Machine-learning estimates for known or invented materials (not calculations)

Task: estimate the ML-r2SCAN+rVV10 with HSE06 band edges result for a film of Si3N4 (10-10) (P31c) on BeO (10-10) (P63mc).
Answer: valence offset (film less substrate) 2.52 eV

Q: What does ML-r2SCAN+rVV10 with HSE06 band edges give for Pbcn Rh2O3(100) on P4/mbm RbAlF4(100)?
A: The valence offset (film less substrate) is 4.61 eV.

Q: What does ML-r2SCAN+rVV10 with HSE06 band edges give for a film of TlErS2 (0001) (R-3m) on SnO2 (100) (P42/mnm) (remark: 4f levels left out)?
A: The valence offset (film less substrate) is 3.62 eV.

Task: estimate the ML-r2SCAN+rVV10 with HSE06 band edges result for a film of NaF (100) (Fm-3m) on YScO3 (100) (Pnma).
Answer: valence offset (film less substrate) -3.29 eV

Q: What does ML-r2SCAN+rVV10 with HSE06 band edges give for a film of BN (110) (F-43m) on Ca3V2O8 (100) (C2/m)?
A: The valence offset (film less substrate) is 1.48 eV.

Task: estimate the ML-r2SCAN+rVV10 with HSE06 band edges result for Cmcm La3TaO7(001) on Fm-3m Mg2Si(111).
Answer: valence offset (film less substrate) -3.87 eV

Q: What does ML-r2SCAN+rVV10 with HSE06 band edges give for a film of InAs (100) (F-43m) on SrSe (100) (Fm-3m), coincidence cell 2?
A: The valence offset (film less substrate) is 1.32 eV.

Q: What does ML-r2SCAN+rVV10 with HSE06 band edges give for P-3m1 CaCd2As2(0001) on P4mm BaTiO3(110)?
A: The valence offset (film less substrate) is 3.24 eV.